At the ML-r2SCAN+rVV10 level, a-La₁₅.₁Hf₁₀.₁Y₅.₈Ta₅O₆₄ (remark: a learned potential made the glass) shows a Young's modulus of elasticity of 101 GPa. According to ML-r2SCAN+U, SnNiZrTeO₈ (space group P6₃22) (300 K) has an isotopically pure lattice thermal conductivity of 10.9 W/mK. According to ML-r2SCAN+U and HSE06, NiBa₄O₅ (space group Immm) has a low-frequency dielectric constant of 36.7. According to ML-r2SCAN meta-GGA, Rh₄Pd₃Fe₁₆Ga₂Y (space group P2₁/m) has an estimated E_gap of 0.00 eV. According to ML-r2SCAN+rVV10 with HSE06 band edges, F-43m CdSe(100) on R-3m Ba3V2O8(0001) has a ΔEv (CdSe relative to Ba₃V₂O₈) of 2.05 eV. At the ML model of a dielectric-dependent hybrid with spin–orbit coupling level, LaLuO3/LaIn0.5Lu0.5O3 on SrSnO3(001) (remark: this method failed a lab check) shows a ΔEc (LaIn₀.₅Lu₀.₅O₃ relative to LaLuO₃) of -0.68 eV. According to ML-r2SCAN+rVV10 with HSE06 band edges, Im3̄m molybdenum(110) deposited on P4̄m2 HgCdTe₂(001) [zincblende (100)] (remark: this method failed a lab check) has an electron Schottky barrier of -0.30 eV. According to ML-DFT (PBEsol), Mo₈Tc₇Co (space group P3̄m1) has a room-temperature resistivity of 34.5 μΩ-cm. According to ML-r2SCAN+rVV10 with HSE06 band edges, the F4̄3m indium phosphide (111)B/P3̄m1 tin diselenide (0001) heterojunction has a ΔEv (InP relative to SnSe₂) of 0.77 eV. At the ML-r2SCAN+rVV10 level, bilayer YI2 (remark: this method failed a lab check) shows an interlayer separation energy of 0.208 J/m2. At the ML model of the study of a defect (r2SCAN, against HSE06's band edges) level, interstitial H in MgGa2O4 (space group P4122) (remark: further charges may be stable) shows a formation energy of the defect with the Fermi level at mid-gap, under growth conditions that favour it of 0.70 eV. At the ML-HSE06 with spin–orbit coupling level, a SiGe (Ge fraction 0.96875)/GeSn (Sn fraction 0.03125) heterostructure, strained to Ge (001) (remark: this method failed a lab check) shows a ΔEc (Ge₀.₉₆₈₇₅Sn₀.₀₃₁₂₅ relative to Si₀.₀₃₁₂₅Ge₀.₉₆₈₇₅) of -0.05 eV.